Estimated by a model fitted to DFT

{"compound": "CaF2", "space_group": "Fm-3m", "system": "Ta on Ca's site next to interstitial O", "method": "surrogate DFT-HSE06", "binding energy (positive if they attract) (Ta_Ca(0) + O_i(-2) → Ta_Ca–O_i(-2)) [eV]": 0.59}